# Estimates from a network trained on simulations (not first-principles results)

1. Hg3TeS2 (space group Cmc21, #36): ML-GW (G0W0@HSE06) estimated bandgap energy 0.40 eV
2. Zn8Te2Se5S (space group C2, #5): ML-r2SCAN r2SCAN-BTE orientationally averaged lattice thermal conductivity at 300 K in the isotopically pure limit 10.8 W/mK
3. a-(Zr0.49Ti0.27Te0.24)O2: ML-r²SCAN+rVV10 (remark: a learned potential made the glass) Young's modulus (Y) 97 GPa
4. crystalline Tl3Ir on a ZrO2 substrate, with 2 interfacial O atoms per nm²: ML-r2SCAN (remark: a learned potential made the glass) unrelaxed Wad 1.31 J/m2
5. ordered Ti0.5Hf0.5Al3 (space group P4/mmm, #123), (111) surface: ML-r²SCAN+rVV10 vacuum work function 4.26 eV
6. Pd3Ag3GeSb2 (space group P-62m, #189): ML-LDA shear modulus μ 26.2 GPa
7. Li(100) deposited on MgAg(100), fit 3: ML-r²SCAN+rVV10 (remark: this method failed a lab check) work of separation (WoS) 1.77 J/m2
8. Zn2Bi2S5 homobilayer: ML-r²SCAN+rVV10 (remark: this method failed a lab check) reversible work of separation per unit interface area 0.427 J/m2
9. NiMnO(BO3) (space group Pc, #7): ML-r²SCAN+U hole mass 4.0 mₑ
10. LaIrGa6 (space group P4/mmm, #123), (110) surface: ML-r2SCAN surface energy per unit area 1.12 J/m2
11. Pd2PtS6 (space group Cmm2, #35): ML-r2SCAN direction-averaged coefficient of linear thermal expansion (CLTE) at 300 K 8.0 10⁻⁶/K
12. La3Sc4TiAg4 (space group Pmmm, #47), Ag–Sc antisite pair, charge: 0: ML-r2SCAN antisite pair formation energy (nearby sites) 0.57 eV
13. Cs2Mg4ZnS7 (space group Pm, #6): ML-r2SCAN clamped-ion permittivity ε∞ computed with the r2SCAN functional 3.83
14. AuGa2 on AlN(000-1): ML-r²SCAN with HSE06 band edges (remark: this method failed a lab check) Schottky barrier height for electrons 2.66 eV
15. IrGaGe (space group P4mm), neutral Ir vacancy, Ir-rich: ML-r2SCAN ΔEf 1.45 eV
16. amorphous titanium magnesium tungsten oxide (Ti0.72Mg0.15W0.13O1.98): ML-r²SCAN with HSE06's shift (remark: a learned potential made the glass; this method failed a lab check) estimated Tauc band gap 4.03 eV
17. YAs2NbO6 (space group Ama2, #40): ML-r2SCAN shear modulus μ 41.6 GPa
18. AlGaAs (Al content 37.5%)–AlAsSb (Sb content 75%) heterointerface, strained to In0.1875Al0.8125As (001): ML-HSE06+SOC (remark: this method failed a lab check) conduction band offset (second layer relative to the first layer) -0.04 eV
19. YScSe3 (space group C2/m, #12), substitutional I impurity at the Y site, defect formation energy minimized over growth conditions: ML-r²SCAN+rVV10 with HSE06 band edges (remark: further charges may be stable) formation energy with the Fermi level at midgap 1.98 eV
20. GeIrSe (space group P21, #4), substitutional F impurity at the Se site: ML-HSE06 (remark: further charges may be stable) charge-state transition level (0/−1) referenced to the VBM 0.69 eV
21. InAs7 (space group P-43m, #215), As vacancy diffusion, path: the easiest: ML-r²SCAN on a learned potential's paths migration barrier Em 0.55 eV
22. CoNi14Rh3 (space group R-3m, #166): ML-r2SCAN bare plasma frequency ωpl 5.24 eV
23. Na2AgPtIn (space group Imm2, #44): ML-r²SCAN+rVV10 shear modulus μ 19.9 GPa
24. aluminum tantalate (space group I41/a, #88): ML-r2SCAN estimated bandgap energy 4.12 eV
25. stack with a mixed oxide of beryllium (50%) and thallium (50%) between amorphous SiO2 and amorphous HfO2 at a coverage of 10.9×10¹⁴ cations/cm²: ML-r2SCAN (remark: a learned potential made the glass; this method failed a lab check; the HfO2 is largely crystalline) threshold voltage shift -0.720 V
26. Ni host with La solute at T = 550 K: ML-r2SCAN grain-boundary segregation free energy ΔG_seg -2.20 eV
27. Hf2S(0001) deposited on RbAlTe2(10-14) [R-3m]: ML-r²SCAN+rVV10 with HSE06 band edges (remark: this method failed a lab check) Schottky barrier height for electrons 0.13 eV
28. La2Ag4Zn3Ni (space group P-4m2): ML-r2SCAN bare plasma frequency ωpl 4.04 eV
29. Ti5H8O7P2S2 (space group Pbam, #55): ML-r²SCAN+rVV10 hole mass 3.3 mₑ
30. a-Si27.1P4.6Ca3.9O53.4N10.9: ML-r²SCAN with HSE06's shift (remark: a learned potential made the glass; this method failed a lab check) estimated Tauc band gap 6.03 eV
31. LaMn8Al4Ir (space group P-31m, #162): ML-r2SCAN shear modulus μ 59 GPa
32. magnesium tantalate (space group P321, #150), (10-10) surface: an ML model of the study of adsorption in HSE06 (starting from r²SCAN's structures) O adsorption energy (HSE06) 2.91 eV